{"compound": "Y5B9O21", "space_group": "P2/c", "method": "ML-r2SCAN", "predicted E_g [eV]": 5.77}
{"compound": "amorphous B₀.₇Nd₀.₃O₁.₅/monolayer MoSe₂ insulator-semiconductor interface", "method": "ML-r²SCAN with hybrid band edges", "remark": "a learned potential made the glass; this method failed a lab check; 4f levels left out", "conduction band discontinuity (B₀.₇Nd₀.₃O₁.₅ minus MoSe₂) [eV]": 2.84}